Estimated by a model fitted to DFT

crystal & theory & work of separation [J/m2] \\
\hline
Cmcm TiSi2(010) on Fm-3m ZrN(100) & ML-predicted r²SCAN+rVV10 & 2.36 \\
hcp lutetium(0001) deposited on monoclinic tantalum diantimonide (10-1) & ML-predicted r²SCAN+rVV10 & 2.45 \\
P213 PtAl(100) on P-3m1 ZrTe2(0001) & ML-predicted r²SCAN+rVV10 & 0.86 \\
Cmcm HfSi2(010) on I4/mmm TiGa3(001) & ML-predicted r²SCAN+rVV10 & 4.06 \\